Neural-network predictions for known or invented materials.

* tetragonal Tl2GaPSe4 [I-42m]: ML-r²SCAN shifted to the HSE06 gap direct absorption at 589 nm 1.2 per μm
* triclinic B14H12Br2N8O4Pd [P-1]: ML-r²SCAN+rVV10 shifted to the HSE06 gap direct absorption at 589 nm 0.0 per μm
* orthorhombic Li5MgO4 (lithium magnesium oxide) [Pmn21]: ML-r²SCAN+U shifted to the HSE06 gap direct absorption at 589 nm 0.1 per μm
* C16H20I10O4Se2Zn [P-1]: ML-r²SCAN+rVV10 shifted to the HSE06 gap direct absorption at 589 nm 0.0 per μm
* tetragonal K2LiUO4 (potassium lithium uranium oxide) [I4/mmm]: ML-r²SCAN+U shifted to the HSE06 gap direct absorption at 589 nm 0.0 per μm
* KAsClF3 [P-1]: ML-r²SCAN shifted to the HSE06 gap direct absorption at 589 nm 0.0 per μm
* rhombohedral YMo(BO3)2 [R-3]: ML-r²SCAN shifted to the HSE06 gap direct absorption at 589 nm 0.0 per μm
* Ba2MgSbAs [Cmc21]: ML-r²SCAN shifted to the HSE06 gap + SOC direct absorption at 589 nm 11.3 per μm
* rhombohedral Ra3Tm4O9 (radium thulium oxide) [R32]: ML-r²SCAN shifted to the HSE06 gap direct absorption at 589 nm 0.0 per μm
* triclinic Li2LaSmMo2S2O16 [P1]: ML-r²SCAN shifted to the HSE06 gap direct absorption at 589 nm 0.0 per μm
* ScYBr6 [C2]: ML-r²SCAN+rVV10 shifted to the HSE06 gap direct absorption at 589 nm 0.0 per μm
* monoclinic CsLiHfS3 (cesium lithium hafnium sulfide) [P21/m]: ML-r²SCAN+rVV10 shifted to the HSE06 gap direct absorption at 589 nm 0.0 per μm
* triclinic Pr2Mo4O15 (praseodymium molybdenum oxide) [P-1]: ML-r²SCAN shifted to the HSE06 gap direct absorption at 589 nm 0.0 per μm
* monoclinic Hf2H12FN2O11P3 [Cc]: ML-r²SCAN+rVV10 shifted to the HSE06 gap direct absorption at 589 nm 0.0 per μm
* AlBrO4 [Pnma]: ML-r²SCAN shifted to the HSE06 gap direct absorption at 589 nm 0.0 per μm
* Cs3LaHfPoHI7 [P-1]: ML-r²SCAN+rVV10 shifted to the HSE06 gap direct absorption at 589 nm 0.0 per μm
* Pr4O4(VO4)Cl [P42/m]: ML-r²SCAN shifted to the HSE06 gap direct absorption at 589 nm 0.0 per μm
* CsNdTe2 [R-3m]: ML-r²SCAN+rVV10 shifted to the HSE06 gap direct absorption at 589 nm 0.0 per μm
* BaSrMgPo3 [P-1]: ML-r²SCAN+rVV10 shifted to the HSE06 gap direct absorption at 589 nm 0.1 per μm
* tetragonal BaLa2Se4 (barium lanthanum selenide) [I-42d]: ML-r²SCAN+rVV10 shifted to the HSE06 gap direct absorption at 589 nm 0.0 per μm
* Ge(PO4)F [Pnma]: ML-r²SCAN shifted to the HSE06 gap direct absorption at 589 nm 0.0 per μm
* triclinic Ge12H10SnBr3N2 [P-1]: ML-r²SCAN+rVV10 shifted to the HSE06 gap direct absorption at 589 nm 4.9 per μm
* hexagonal NaLi2O2I [P6222]: ML-r²SCAN shifted to the HSE06 gap direct absorption at 589 nm 0.0 per μm
* CsPrHgTe3 [P-1]: ML-r²SCAN+rVV10 shifted to the HSE06 gap direct absorption at 589 nm 2.6 per μm